Estimates, from a fitted model

Columns: ML-estimated forbidden gap [eV]; ML-estimated thermal conductivity k [W/(cm K)]; ML-estimated Debye temperature θ_D [K]
Mn2O7TiW: 2.09 0.0210 429
CoO3Ru (R-3, no. 148): 0.56 0.072 462
CrI2La2O11: 2.98 0.0133 285
Pb0.94Ca0.06Se: 0.31 0.0137 171
CuZnSe2O8 (P21/c): 3.00 0.0258 344
Na6Br3N: 2.32 0.0135 254
NbO7RbS2: 3.77 0.0162 283
BaLa2O10Zr3: 4.89 0.0172 476
CsSn0.2Ge0.8Br3: 2.33 0.00402 140
I2O11SeY2: 4.27 0.0136 299
LiB15 (Imma): 1.17 0.480 1283
Cs0.31Rb0.69SnI3: 1.49 0.00302 115
Nd3O9RbZn4 (P2/c, no. 13): 3.45 0.0214 371
Ag2AlGaTe4: 1.69 0.0107 184
NaAg3Se2 (Fd-3m): 0.99 0.00352 170
AuNaSe: 1.68 0.0125 150
Hg0.4Zn1.6GeSe4: 1.86 0.0126 227
MnO4Y2: 3.77 0.0470 467
Cs2O9V2Y2: 3.23 0.0213 324
CuEu2Ge2OS6: 1.96 0.0136 262
Co3H6K2O16Se3 (Cmc2_1, no. 36): 3.44 0.0151 330
Ag0.3201K0.0099V2O5: 1.50 0.0233 400
In6Sb10Si: 0.47 0.0162 186
B6SbSi: 2.42 0.287 773